These calculated values have been blurred a little, so none is exact

[approximate HSE06] Hf0.5Zr0.5O2 in hafnia's polar orthorhombic form, with Hf and Zr in alternate (001) planes, Ga at a site normally held by Hf paired with a vacancy on the O sublattice at nearest-neighbour distance: binding energy of the pair in charge state -3 = 1.61 eV